crystal  symmetry  system  theory  remark  result
manganese hafnium vanadium oxide (Mn2HfV2O6)  P-4m2, #115  -  ML-r2SCAN+U  -  vibrational free energy (600 K) -58 meV/atom
tin ruthenium sulfide (SnRu2S4)  P1, #1  -  ML-r2SCAN+rVV10  -  magnetisation 0.005 T
In37P63 glass (at.%, density 2.494 g/cm³)  -  -  ML-r2SCAN+rVV10  a learned potential made the glass; the potential biases the coordination  mean coordination 3.8
CaCuMgVSe4  P63/mmc  -  ML-r2SCAN  -  largest spin moment within a sphere 2.07 μB
Ba4Y2Zn8Si7Sb2  P-4m2, #115  -  ML-r2SCAN  -  reflectance (650 nm) 48.7 %
CaCu2Si5GeRu2  I4/mmm  -  ML-r2SCAN  -  elastic constant (C33) 242 GPa
Ta6NbW5 intermetallic  Cmmm, #65  -  ML-r2SCAN  -  states at Fermi level with spin-orbit coupling 0.91 per eV per atom
Sc2In3Zn intermetallic  R-3m, #166  -  ML-r2SCAN  -  hydrostatic bulk modulus 75 GPa
LaCu2B2C  I4/mmm, #139  neutral Cu vacancy, Cu-rich conditions  ML-r2SCAN  -  unrelaxed formation energy 1.04 eV
Ga3Cu2Zn7  R-3m  -  ML-r2SCAN  -  mean interband ε2 from 800 to 2500 nm 80.3
Lu4NbAg3Te3S7  P-1, #2  -  ML-r2SCAN+rVV10  -  electron mass (along c) 1.04 m_e
C18H10N2STe  Pmn21  -  ML-r2SCAN+rVV10 shifted to the HSE06 gap  -  birefringence at 589 nm 0.85
InSiAs  Imm2, #44  Mg interstitial  ML-r2SCAN+rVV10, against HSE06's band edges  -  defect's deepest level, from the nearer band edge 0.268 eV
Ca2In2Sn3Pd2O15  P65, #170  -  ML-DD-r2SCANH with spin-orbit coupling  -  excess of the least direct gap over the band gap by DD-r2SCANH 0.020 eV
In5SnBiAsSe4  Cmmm, #65  -  ML-r2SCAN+rVV10  -  interband ε2 (1.5 eV) 13.3
gallium ruthenium germanide (GaRuGe)  P-62m, #189  -  ML-r2SCAN  -  universal anisotropy index 0.36
Mn6Zn3In3Si8Ni2  P3m1, #156  -  ML-r2SCAN  -  elastic constant (C13) 40 GPa
BaScBS4  P21/m, #11  -  ML-r2SCAN  -  estimated gap slope with log volume 0.17 eV
Sc3SbO7  C2221, #20  -  ML-r2SCAN  -  distance to the next conduction band 0.43 eV
CaCu6Al12  R-3m  -  ML-r2SCAN  -  absorption of a small sphere in water (700 to 1350 nm) 2.74 μm²/μm³
Ba2La4Tl2CN  I4/mmm, #139  -  ML-r2SCAN  probably metallic, and in good metals electrons carry most of the heat  minimum lattice thermal conductivity 0.418 W/(m K)
Hf3Cu6Ga5  Immm  -  ML-r2SCAN  -  resistivity times mean free path along worst axis 24.3 ×10⁻¹⁶ Ω m²
La6MgSn4Pt intermetallic  P-4m2, #115  -  ML-r2SCAN  -  bulk over shear modulus 2.14
interface of AlGaSb (Al content 56.25%) with In0.3125Al0.5625Ga0.125As (substrate: InP(001))  -  -  ML-HSE06 + SOC  -  estimated second layer's gap 1.46 eV